Within ML-r2SCAN+rVV10 with HSE06 band edges, a vacancy on the Zn sublattice (V_Zn) in Be1 Te4 Zn3 (#31) (in the growth that favours it most) (remark: further charges may be stable) is found to have a formation energy E_f of the defect with charge 0 for a Fermi level at the top of the valence band of 1.89 eV. Ge on Sb's site in Ti2FePtSb2 (I-42d) (in the growth that favours it most) was studied in ML-r2SCAN with HSE06 band edges (remark: further charges may be stable), where its formation energy E_f of the defect with charge 0 for a Fermi level at the top of the valence band equals 0.96 eV. N at the O position (N_O) in bismuth selenite (#14) (in the growth that favours it most) was studied in ML-r2SCAN with HSE06 band edges (remark: further charges may be stable), where its formation energy E_f of the defect with charge 0 for a Fermi level at the top of the valence band equals 4.02 eV. Pr at the Cd position (Pr_Cd) in Cd1 Cu2 Ge1 S3 Se1 (#8) (in the growth that favours it most) was studied in ML-r2SCAN with HSE06 band edges (remark: further charges may be stable), where its formation energy E_f of the defect with charge 0 for a Fermi level at the top of the valence band equals 2.02 eV. Within ML-r2SCAN with HSE06 band edges, Sb at the Be position (Sb_Be) in beryllium selenide (#216) (in the growth that favours it most) (remark: further charges may be stable) is found to have a formation energy E_f of the defect with charge 0 for a Fermi level at the top of the valence band of 3.24 eV. Co at the Ga position (Co_Ga) in gallium oxide (#12) (in the growth that favours it most) was studied in ML-r2SCAN with HSE06 band edges (remark: further charges may be stable), where its formation energy E_f of the defect with charge 0 for a Fermi level at the top of the valence band equals 0.39 eV. Within ML-r2SCAN with HSE06 band edges, the Mn self-interstitial (Mn_i) in Ce2 Mn1 Se4 (#4) (in the growth that favours it most) (remark: further charges may be stable) is found to have a formation energy E_f of the defect with charge 0 for a Fermi level at the top of the valence band of 2.20 eV. Within ML-r2SCAN with HSE06 band edges, a H interstitial defect (H_i) in arsenopyrite (iron arsenic sulfide) (in the growth that favours it most) (remark: further charges may be stable) is found to have a formation energy E_f of the defect with charge 0 for a Fermi level at the top of the valence band of 1.90 eV.